In place of calculations or measurements, all entries below give a machine-learned model's estimate of what the named method would yield. Some random noise has been added.

Turning to the Ga-on-Si substitution at the plane of contact between amorphous HfO2 and Si(001) (remark: an idealized interface; a learned potential made the glass), the estimated r2SCAN bulk-to-interface transfer energy (dopant energy at the best interface site minus that in the semiconductor) amounts to 0.07 eV.
With estimated r2SCAN, the interfacial dopant segregation energy for Ge occupying one Si site at the amorphous Si0.7Ge0.3O2/Si(001) interface (remark: an idealized interface; a learned potential made the glass) is -0.3 eV.
Within the estimated r2SCAN approximation, the interfacial segregation energy for a substitutional Bi atom at an interface site in the CaSi (CrB type)/SiGe(001) stack (remark: an idealized interface) takes the value -1.9 eV.
The estimated r2SCAN number for the minimum segregation energy (interface minus semiconductor interior, at the most favourable site) of an interstitial Cu atom placed at the Cu-on-SiGe(110) interface (remark: an idealized interface) is about -1.9 eV.
The solute segregation energy (energy with the dopant at its preferred interface site less that with it in the semiconductor) for Sn at a site normally held by Si in the interfacial region of ZrSi2 (C49)/SiGe(110) (remark: an idealized interface), according to estimated r2SCAN, is 0.0 eV.
If you need the dopant segregation energy (positive if the dopant prefers the semiconductor interior to every interface site) for TiSi2 on Ge(001) with an interstitial Au atom at the interface (remark: an idealized interface), estimated r2SCAN gives about -2.84 eV.
For reference, the estimated r2SCAN bulk-to-interface segregation energy for the Ag interstitial placed at the TaAl3 (relaxed from COD 4312726)-on-Si(001) interface (remark: an idealized interface) is about -1.0 eV.
